A fitted model's guesses for real and hypothetical materials:

ML-DFT-r2SCAN run on La2SZn6 in P-3m1 finished: ε_2 at 633 nm = 20.0
ML-DFT-HSE06 run on Sr2V2CoNiO8F2 in P1 finished: refractive index = 1.91
ML-DFT-r2SCAN run on K2PtO2 in Immm finished: largest phonon band gap = 121 1/cm
ML-HSE06 + SOC run on Al0.1875Ga0.8125As0.5P0.5/AlAs1−xPx (x = 0.3125) heterojunction on a (110) GaAs substrate finished: predicted energy gap of AlAs0.6875P0.3125 = 1.99 eV
ML-r²SCAN + SOC run on LiB(SO4)2 in R-3m finished: k-linear conduction-band spin-splitting coefficient = 0.0000 eV Å
ML-r²SCAN + SOC run on Rb4PoO5 in I4 finished: magnitude of the valence-band spin splitting = 1.76 meV
ML-DFT-r2SCAN run on Ni2F4Sb in C2/m finished: volume per atom = 14.5 Å³/atom
ML-DFT-r2SCAN run on La2Ni3IrAs4 in P-4m2 finished: cohesive energy per atom with spin-orbit coupling (SOC) = 4.81 eV atom⁻¹
ML-DFT-r2SCAN run on Ca2N2F in P2_1/m finished: ρλ = 41.8 ×10⁻¹⁶ Ω m²
ML-r²SCAN+rVV10 run on C6H6N4NiS2 in P2_12_12_1 finished: max. atomic moment = 1.49 μ_B
ML-r²SCAN+rVV10 run on Ba5CaS6 in C2/m finished: predicted band gap volume deformation potential = 1.83 eV
ML-r²SCAN+rVV10 run on MnNi2C6Se6N6 in R3, temperature: 300 K finished: median group speed of heat-conducting phonon modes = 1.93 km/s